Rough figures, taken from calculations and perturbed at random

Formula & Symmetry & Case & Functional & Remark & Binding energy (positive if they attract) (La_Zr(0) + Sr_Zr(0) → La_Zr–Sr_Zr(0)) [eV] \\
\hline
monoclinic ZrO2 & P21/c & La on Zr's site next to Sr on Zr's site & approximate HSE06 hybrid DFT & the host may rearrange around La_Zr–Sr_Zr(0); the host may rearrange around Sr_Zr(0) & 0.38 \\